{"formula": "hexagonal La₃Sc₂In₃", "sg": "P6₃/mcm", "xc": "ML-r2SCAN meta-GGA", "resistivity times mean free path along worst axis [×10⁻¹⁶ Ω m²]": 42.8}
{"formula": "trigonal Y₄Al₂CN", "sg": "P-3m1", "xc": "ML-r2SCAN meta-GGA", "resistivity times mean free path along worst axis [×10⁻¹⁶ Ω m²]": 108}
{"formula": "monoclinic Sr₂₀MgNb₃Ru₂₄", "sg": "P2/m", "xc": "ML-r2SCAN meta-GGA", "resistivity times mean free path along worst axis [×10⁻¹⁶ Ω m²]": 110}
{"formula": "orthorhombic Ti₃Al₂", "sg": "Fdd2", "xc": "ML-r2SCAN meta-GGA", "resistivity times mean free path along worst axis [×10⁻¹⁶ Ω m²]": 37.9}
{"formula": "monoclinic La₈AuZn₂", "sg": "C2/m", "xc": "ML-r2SCAN meta-GGA", "resistivity times mean free path along worst axis [×10⁻¹⁶ Ω m²]": 31.4}
{"formula": "orthorhombic Y₄AlSe₃", "sg": "Cmmm", "xc": "ML-r2SCAN+rVV10", "resistivity times mean free path along worst axis [×10⁻¹⁶ Ω m²]": 27.4}
{"formula": "tetragonal Y₂₁Mo₄W₂Se₆", "sg": "I4/mcm", "xc": "ML-r2SCAN meta-GGA", "resistivity times mean free path along worst axis [×10⁻¹⁶ Ω m²]": 59}
{"formula": "orthorhombic Ca₃Pt₃Si₇", "sg": "Amm2", "xc": "ML-r2SCAN meta-GGA", "resistivity times mean free path along worst axis [×10⁻¹⁶ Ω m²]": 42.1}
{"formula": "tetragonal SrMnRhGe₂", "sg": "I-4m2", "xc": "ML-r2SCAN meta-GGA", "resistivity times mean free path along worst axis [×10⁻¹⁶ Ω m²]": 27.8}
{"formula": "tetragonal IrPd₄Zn₅", "sg": "P4/mmm", "xc": "ML-r2SCAN meta-GGA", "resistivity times mean free path along worst axis [×10⁻¹⁶ Ω m²]": 16.9}
{"formula": "YPt4", "sg": "I4/m", "xc": "ML-r2SCAN meta-GGA", "resistivity times mean free path along worst axis [×10⁻¹⁶ Ω m²]": 18.5}
{"formula": "NaPd3Mg2", "sg": "Imm2", "xc": "ML-r2SCAN meta-GGA", "resistivity times mean free path along worst axis [×10⁻¹⁶ Ω m²]": 17.5}
{"formula": "Ti2Al2Mo", "sg": "C2/m", "xc": "ML-r2SCAN meta-GGA", "resistivity times mean free path along worst axis [×10⁻¹⁶ Ω m²]": 22.0}
{"formula": "Y2ThNi2", "sg": "Immm", "xc": "ML-r2SCAN meta-GGA", "resistivity times mean free path along worst axis [×10⁻¹⁶ Ω m²]": 21.5}
{"formula": "rhombohedral In₆Au₈Sn", "sg": "R-3", "xc": "ML-r2SCAN meta-GGA", "resistivity times mean free path along worst axis [×10⁻¹⁶ Ω m²]": 16.8}
{"formula": "ScCo6Si4", "sg": "P4/mmm", "xc": "ML-r2SCAN meta-GGA", "resistivity times mean free path along worst axis [×10⁻¹⁶ Ω m²]": 22.8}